Compound; Symmetry; Method; Remark; Highest zone-center phonon frequency [cm-1]
NbGaSr2O6; No. 87; ML-r2SCAN meta-GGA; without LO-TO splitting; 835